Q: What does ML-r²SCAN+rVV10 with HSE06 band edges give for monolayer phosphorene on IrTe2 (remark: this method failed a lab check)?
A: The electron barrier is 1.07 eV.

Q: What does ML-r²SCAN+rVV10 with HSE06 band edges give for an In(101) contact to 1L-GaTe (remark: this method failed a lab check)?
A: The electron barrier is 0.41 eV.